(10-1) PAsO<sub>4</sub> surface (space group P2<sub>1</sub>/m), from the bulk band edges | ML-r2SCAN+rVV10 | valence band maximum below the vacuum level: 7.9 eV
(010) Ga<sub>2</sub>Si surface (space group P2/c) | ML-DFT-PBEsol | workfunction: 4.5 eV
Hf<sub>5</sub>Ga<sub>3</sub>/Si(111) stack, with interfacial Hf | ML-r2SCAN with HSE06 band edges (remark: this method failed a lab check) | electron Schottky barrier: 0.3 eV
ML SnS/Pb(100) | ML-r2SCAN+rVV10 with HSE06 band edges (remark: this method failed a lab check) | electron Schottky barrier: 0.8 eV
ML BiOBr/Ir(100) | ML-r2SCAN+rVV10 with HSE06 band edges (remark: this method failed a lab check) | electron Schottky barrier: -0.3 eV
Ba2Sb3 (space group Immm), Sb migration by the vacancy mechanism, path: the easiest | ML-r2SCAN+rVV10 on a learned potential's paths | E<sub>m</sub>: 0.5 eV
Hf<sub>4</sub>KS<sub>8</sub> (space group R-3m) | ML-r2SCAN+rVV10 | estimated band gap E<sub>g</sub>: 0.0 eV
amorphous As10Ga14Te47Se29 | ML-r2SCAN+D3 (remark: a learned potential made the glass) | formation energy per atom (ΔE<sub>f</sub>): -0.1 eV atom⁻¹